Q: What does ML-r²SCAN give for Bi₂Th₂Li₄Te₃ [R3m, no. 160]?
A: The shear modulus is 18 GPa.